However they are worded, all statements below give machine-learned estimates of the named method's results, not calculations or measurements. Some random noise has been added.

The short answer is that the ML-r2SCAN+rVV10 film-substrate work of separation (including relaxation, with the impurity remaining on the surface where it is more stable) for a film of NiAl(110) on ZrC(001) (rock salt structure) with S at an areal density of 7.5 nm^-2 at the interface (remark: this method has passed no lab check, and failed one on pairs that react) is 0.5 J/m².
Question: For Nb(110) on N-ended Ta2N(-12-11) (ε-Fe2N structure) with an amount of S equivalent to 1 ML where the two meet (remark: this method has passed no lab check, and failed one on pairs that react), what is the work of separation (relaxed separated slabs minus the joined interface, per unit area, with the impurity on its preferred side) in ML-r2SCAN+rVV10? Answer: 2.21 J/m2.
Evaluating the work of separation (relaxed, with the impurity staying on whichever surface gives the lower energy) for TiAl(101) deposited over 0.56 ML of Si on TaN-ended Ta2N(11-21) (ε-Fe2N structure) (remark: not checked against measurements) with ML-r2SCAN gives about 2.62 J/m².
When the In(101)-on-HfSi(111) (FeB structure) interface carrying 5.2 atoms of F per square nanometre (remark: not checked against measurements) is treated with ML-r2SCAN, the interfacial work of separation (both surfaces relaxed, impurity retained by the one that binds it more strongly) is 0.38 J/m2.
If you need the relaxed adhesion energy (work per area to split the interface, minimized over which surface keeps the impurity) for the Ga(010)/MgF2(110) (rutile structure) stack with 3.4e14 S atoms per square centimetre between the layers (remark: this method failed a lab check: a work of adhesion's change between two substrates), ML-r2SCAN+rVV10 gives 0.3 J/m².
Method: ML-r2SCAN+rVV10; property: relaxed work of separation (cost per unit area of detaching the film, with the impurity on the more favourable face); structure: Nb(110) on YB-ended YB2(11-21) (aluminium diboride structure) with C at 0.42 monolayer coverage between them (remark: this method has passed no lab check, and failed one on pairs that react); value: 3.51 J/m².
